Zn<sub>2</sub>GeTe<sub>4</sub> (I-4, tetragonal) by ML-DFT (r2SCAN) => estimated E<sub>g</sub> 0.51 eV
NdSc<sub>3</sub>Zr<sub>4</sub>O<sub>14</sub> (R-3m, rhombohedral) by ML-DFT (r2SCAN) => electron effective mass 1.03 mₑ
Na (110)/BN (110) (zinc blende structure) by ML-r2SCAN+rVV10 with HSE06 band edges => Schottky barrier height for electrons 1.45 eV
Ba2Ti3Sb (Fmmm) by ML-r2SCAN+rVV10 => B<sub>0</sub> 35.2 GPa
MgPtCl<sub>4</sub> (Pnnm, orthorhombic) by ML-r2SCAN+D4 => B<sub>0</sub> 18.9 GPa
Hf3Au5B2 (P-6m2) by ML-r2SCAN+rVV10 => B<sub>0</sub> 181 GPa
YCu5 on H-terminated diamond(001) by ML-r2SCAN with HSE06 band edges (remark: this method failed a lab check) => Schottky barrier height for electrons 3.80 eV
RaAg<sub>2</sub>S<sub>2</sub> (I4<sub>1</sub>/amd, tetragonal), (100) facet by ML-DFT (r2SCAN) => ionization potential (IP) 4.81 eV
Al<sub>2</sub>Se<sub>3</sub> (P2<sub>1</sub>/c, monoclinic), Al antisite on the Se site, growth conditions most conducive to defect formation by ML-r2SCAN with HSE06 band edges (remark: further charges may be stable) => defect formation energy E^f for a mid-gap Fermi level 2.95 eV
TlSrF3 (R3c) by ML-hybrid DFT (HSE06) => estimated E<sub>g</sub> 5.50 eV
SrPd4In2 (I4/mcm) by ML-hybrid DFT (HSE06) => estimated E<sub>g</sub> 0.00 eV
Tl8In4Si3Te3Se13 (P21/c) by ML-DFT (r2SCAN) => formation energy from the elements -0.57 eV per atom
amorphous silicon-carbon (2 at.% Si and 98 at.% C, density 3.483 g/cm³) by ML-DFT (r2SCAN) (remark: a learned potential made the glass) => static k value 10.2
Ni<sub>2</sub>RhSn (C2/m, monoclinic), (11-3) facet by ML-DFT (r2SCAN) => work function φ 4.70 eV
Sm<sub>2</sub>CuAu (Fm-3m, cubic), (110) facet by ML-DFT (r2SCAN) => work function φ 3.09 eV
SnGeS in bilayer form by ML-r2SCAN+rVV10 (remark: this method failed a lab check) => energy per unit area required to separate the layers 0.346 J m-2
Mg<sub>2</sub>Be<sub>2</sub>Ge<sub>2</sub>Te<sub>3</sub>S<sub>3</sub> (R3m, rhombohedral) by ML-r2SCAN+rVV10 => electron effective mass 0.41 mₑ
VZn2Ni (R-3m) by ML-r2SCAN, quasi-harmonic to first order => direction-averaged linear expansion coefficient α<sub>L</sub>(300 K) computed with the r2SCAN functional 14.1 ppm/K
amorphous Ge30Si11Sb16Se43 by ML-r2SCAN+rVV10 (remark: a learned potential made the glass) => formation energy -0.13 eV per atom
CoPd<sub>5</sub>Se<sub>12</sub> (P4/mbm, tetragonal) by ML-r2SCAN+rVV10 => estimated E<sub>g</sub> 0.00 eV
La3NH6 (Pbca) by ML-r2SCAN+rVV10 => effective mass of a hole (m*<sub>h</sub>) 1.47 mₑ
monolayer WSSe (S side down) on AuAl2(111) by ML-r2SCAN+rVV10 with HSE06 band edges (remark: this method failed a lab check) => Schottky barrier height for electrons 0.45 eV
YRuGa<sub>5</sub> (P4/mmm, tetragonal), (100) facet by ML-DFT (r2SCAN) => surface energy σ 1.31 J m-2
LiH<sub>2</sub>C<sub>5</sub>O<sub>4</sub> (R3, rhombohedral) by ML-DFT (r2SCAN) (remark: without LO-TO splitting) => highest-frequency Γ mode without LO–TO splitting 3069 cm^-1